Formula, Space group, System, Theory, Remark, Transition level above valence band (+1/0) [eV]
zinc vanadium oxide Zn2V2O7, "C2/c, No. 15", Cl substitutional on O (Cl_O), ML-r2SCAN with HSE06 band edges, further charges may be stable, 2.5